Properties predicted by machine learning (not calculations).

ML-r2SCAN+rVV10 run on Ba5PrCoHf5O18 in R3 finished: hole mass = 8.9 m_e